Estimates, from a fitted model

# ML-estimated isotropic shear modulus [gigapascals]; ML-estimated Debye characteristic temperature [K]; ML-estimated enthalpy of formation [eV/atom]
lanthanum neodymium aluminum oxide La0.7Nd0.3AlO3 111 574 -3.70
Nd5P9O30 39.4 429 -3.08
Ti2TeP2 50 371 -1.04
MgZrO3 93 624 -3.52
SrCu(GeO3)2 41.0 405 -2.06
Lu2SrB2O7 55 410 -3.40
cobalt vanadium boride Co2VB2 157 673 -0.49
Eu(AuO)2 26.5 184 -1.45
ScAl13 intermetallic 40.6 473 -0.16
Zr4N3 (Cmmm) 116 505 -1.71
Zr2BC 126 597 -0.94
Al0.8Co3.792Ni2.528W0.88 intermetallic 96 454 -0.16
barium sodium fluoride BaNaF3 30.8 352 -3.71
Co6Te2MoW3 59 274 -0.05
gadolinium cobalt germanide GdCoGe2 47.8 301 -0.64
FeAlCu2 intermetallic 54 371 -0.13